Approximate values from a learned model (not simulated directly).

Calculations on Hg migration by the vacancy mechanism in Ba2Hg(BO3)2 [Pbca] (charge: 2, path: the easiest) with ML-r2SCAN on a learned potential's paths yield a diffusion energy barrier of 0.96 eV.
With ML-r2SCAN on a learned potential's paths, we obtain for Pt migration by the vacancy mechanism in Pt [Fm-3m] (path: the easiest) a diffusion energy barrier of 1.27 eV.
With ML-r2SCAN+rVV10 on a learned potential's paths, we obtain for Ag vacancy migration in AgAlS2 [No. 122] (ion charge: 1, path: the easiest) a diffusion energy barrier of 0.47 eV.
Calculations on Se vacancy migration in CoKMnSe2 [No. 43] (path: the easiest) with ML-r2SCAN on a learned potential's paths yield a diffusion energy barrier of 0.98 eV.
With ML-r2SCAN+rVV10 on a learned potential's paths, we obtain for S vacancy migration in As2S2Te [No. 34] (ion charge: -2, path: the easiest) a diffusion energy barrier of 0.70 eV.
With ML-r2SCAN+U on a learned potential's paths, we obtain for diffusion of interstitial O in pyrochlore Mn2O7Sc2 (path: the easiest) a diffusion energy barrier of 1.03 eV.
With ML-r2SCAN on a learned potential's paths, we obtain for Co migration by the vacancy mechanism in Co [Im-3m] (path: the easiest) a diffusion energy barrier of 1.01 eV.
With ML-r2SCAN on a learned potential's paths, we obtain for diffusion of interstitial As in As2Ga3O12Sc3 [No. 9] (ion charge: 2, path: the easiest) a diffusion energy barrier of 0.71 eV.